ML-r²SCAN predicts that CuTiSi [P4/nmm, No. 129] has a K_0 of 156 GPa.